Estimates from a network trained on simulations for possibly hypothetical materials (not first-principles results).

We ran ML-HSE06 + spin-orbit coupling on a GaAsSb (Sb fraction 0.75)/Zn₀.₃₇₅Mg₀.₆₂₅Se₀.₇₅Te₀.₂₅ heterostructure on a (001) InP substrate (remark: this method failed a lab check) and found that its hole barrier from the first layer into the second is 1.62 eV. When Al0.125Ga0.875As0.375P0.625/Al0.5Ga0.5P on GaAs0.375P0.625(001) is calculated with ML-HSE06 + spin-orbit coupling (remark: this method failed a lab check), the hole barrier from the first layer into the second is 0.41 eV. When InP0.125Sb0.875/AlAs0.5625Sb0.4375 on InSb(110) is calculated with ML-HSE06 + spin-orbit coupling (remark: this method failed a lab check), the hole barrier from the first layer into the second is 0.20 eV. When an InAsP (P fraction 0.5)/GaSb heterostructure on a (001) InP substrate is calculated with ML-HSE06 + spin-orbit coupling (remark: this method failed a lab check), the hole barrier from the first layer into the second is -0.95 eV. We ran ML-HSE06 + spin-orbit coupling on a CdSTe (Te fraction 0.75)/CdSTe (Te fraction 0.875) heterostructure on a (001) Zn₀.₁₂₅Cd₀.₈₇₅Te substrate (remark: this method failed a lab check) and found that its hole barrier from the first layer into the second is -0.04 eV. When a HgMgS (Hg fraction 0.0625)/InAlP (In fraction 0.5) heterostructure on a (001) GaAs₀.₈₇₅Sb₀.₁₂₅ substrate is calculated with ML-HSE06 + spin-orbit coupling (remark: this method failed a lab check), the hole barrier from the first layer into the second is -1.54 eV. We ran ML-HSE06 + spin-orbit coupling on an AlGaAs (Al fraction 0.5)/ZnMgSe (Zn fraction 0.875) heterostructure on a (110) GaAs substrate (remark: this method failed a lab check) and found that its hole barrier from the first layer into the second is 0.85 eV. When an InAlAs (In fraction 0.8125)/HgZnSe (Hg fraction 0.5625) heterostructure on a (001) InP substrate is calculated with ML-HSE06 + spin-orbit coupling (remark: this method failed a lab check), the hole barrier from the first layer into the second is 0.38 eV.